Estimates, from a fitted model

Columns: ML-estimated bulk modulus B [GPa]; ML-estimated heat of formation [eV/atom]; ML-estimated Debye temperature [K]; ML-estimated volume per atom V₀ [Å³]
S2PdO4, 20 -1.1 235 15.39
Cr2S4Si, 47 -0.9 347 18.62
Hf9Te3Rh2Se4, 100 -1.0 227 21.4
KSi4Pt2, 120 -0.52 316 18.17
Nb2V3O12, 74 -2.5 418 15.93
MoGd6O12, 140 -3.5 392 14.04
AgVSi2O6, 130 -2.6 497 11.11
Ce0.65Lu0.35O1.925, 190 -3.8 425 13.06